# Surrogate-model predictions for real and hypothetical materials (not first-principles results)

Task: estimate the ML-DFT (r2SCAN) result for tetragonal intermetallic Hf3TiRu2 (No. 123).
Answer: longitudinal acoustic velocity 4.72 km/s

Q: What does ML-DFT (r2SCAN) give for tetragonal intermetallic Pd2ZnMg2 (No. 127)?
A: The ratio of absorption cross-section to particle volume for a small sphere suspended in water at wavelengths of 700 to 1350 nm is 3.73 μm²/μm³.

Q: What does ML-DFT (r2SCAN) give for tetragonal magnesium nickel iridium boride MgNiIr2B (No. 123)?
A: The real part of the dielectric constant at a wavelength of 633 nm is 3.2.

Task: estimate the ML-DFT (r2SCAN) result for tetragonal intermetallic Ta5Fe14Ru21 (No. 139).
Answer: SOC-corrected formation energy -0.10 eV atom⁻¹